These calculated values have been blurred a little, so none is exact.

Estimated binding energy (positive if they attract) (between neutral defects) for a lanthanum–chlorine defect pair (La<sub>Al</sub>–Cl<sub>O</sub>) in corundum (alumina) (approximate HSE06 hybrid DFT): 0.8 eV.
This section concerns a vacancy–silver defect pair (Vac<sub>Zn</sub>–Ag<sub>Zn</sub>) in zincblende zinc sulfide (F-43m, #216) (remark: Ag_Zn–v_Zn(+1) can rearrange into a lower defect; the host may rearrange around Ag_Zn–v_Zn(+1); Ag_Zn–v_Zn can rearrange into a lower defect; the host may rearrange around v_Zn(+1)), whose binding energy (positive if they attract) (Fermi level at the valence band's top) in approximate HSE06 hybrid DFT is about 0.47 eV.
Q: What is the approximate r2SCAN meta-GGA segregation energy (from the interior of Ge) for Pb in place of Ge or Si at the interface of Si0.5Ge0.5 on Ge(001) (0.78×10¹⁴ per cm²) (remark: the alloy is an ordered stand-in)? A: -0.03 eV.
Note that the approximate HSE06 hybrid DFT top of the highest hop in which the guest moves for diffusion of the Ti<sub>Ga</sub>-Vac<sub>Ga</sub> complex in gallium nitride (-2 charge state) is about 0.87 eV.
The short answer is that the approximate HSE06 hybrid DFT transition level above valence band (0/-1) for fluorine on the oxygen site in monoclinic hafnium oxide (P2<sub>1</sub>/c, #14) is 6.04 eV.
Turning to O as an interstitial at the interface of Si0.5Ge0.5 on Si(111) (0.65×10¹⁴ per cm²) (remark: the alloy is an ordered stand-in), the approximate r2SCAN meta-GGA segregation energy (from the interior of Si) amounts to about -0.26 eV.
We report the approximate r²SCAN with HSE06 band edges hole barrier for the Mo<sub>3</sub>Os–BeTe(001) interface (remark: this method failed its lab check) as about 0.30 eV.
For germanium hopping between interstitial positions in tin monoxide (P4/nmm, #129, tetragonal, neutral), approximate HSE06 hybrid DFT gives the migration barrier (within the (0 0 1) plane) as about 1.2 eV.
The value we adopt for the approximate HSE06 hybrid DFT binding energy (positive if they attract) (between neutral defects) of a nitrogen–aluminum defect pair (N<sub>O</sub>–Al<sub>Y</sub>) in cubic yttrium oxide (Ia-3, #206) is about 0.88 eV.
For diffusion of the Se<sub>Si</sub>-Vac<sub>Si</sub> complex in silicon (+1 charge state, unpaired electrons: 1) (remark: The lowest form's or the saddle's largest moves, in the smaller cell and then in HSE06, add up to over 0.8 Å, so HSE06's value is less sure), approximate r2SCAN meta-GGA gives the top of the highest hop in which the guest moves as 1.2 eV.
We consider diffusion of the Na<sub>Cd</sub>-Vac<sub>Cd</sub> complex in cadmium telluride (-3 charge state) (remark: The guest and the vacancy have formal charges of one sign, so they may repel, and be kept together only by the definition; In r2SCAN a form with the empty site further from the guest, or the host further rearranged, lies up to 0.2 eV below the lowest compact form), for which the approximate HSE06 hybrid DFT migration barrier (in all three dimensions) is 1.52 eV.
[approximate r²SCAN+rVV10 with HSE06 band edges] The electron barrier for a Pt(111)/BaF<sub>2</sub>(111) (fluorite type) stack is 4.65 eV.
